Estimated by a model fitted to DFT

According to surrogate r²SCAN+rVV10, a cubic platinum (111)/hexagonal yttrium disilicide (11-20) junction has a W_sep of 3.8 J m⁻².
At the surrogate r²SCAN+rVV10 level, Fm-3m ScSb(100) on Pm-3m LaSn3(100) shows a W_sep of 1.1 J m⁻².
At the surrogate r²SCAN+rVV10 level, a tetragonal iron palladium (101)/rhombohedral neodymium aluminate (01-12) junction (remark: this method failed a lab check: work of separation) shows a W_sep of 1.4 J m⁻².
According to surrogate r²SCAN+rVV10, a cubic TbHg (100)/hexagonal cadmium selenide (11-20) junction (remark: this method failed a lab check: work of separation) has a W_sep of 2.1 J m⁻².
According to surrogate r²SCAN+rVV10, a hexagonal tantalum disulfide (0001)/hexagonal cadmium selenide (0001)B junction (remark: this method failed a lab check: work of separation) has a W_sep of 0.4 J m⁻².
According to surrogate r²SCAN+rVV10, a cubic tantalum (110)/orthorhombic BaPd (111) junction has a W_sep of 2.4 J m⁻².
According to surrogate r²SCAN+rVV10, an orthorhombic cesium peroxide (011)/tetragonal Ba2ZrO4 (001) junction has a W_sep of 0.2 J m⁻².
According to surrogate r²SCAN+rVV10, TiAl-ended Ti3AlC (111) (antiperovskite structure) with a barium (110) overlayer (remark: this method has passed no lab check, and failed one on pairs that react) has a W_sep of 1.7 J m⁻².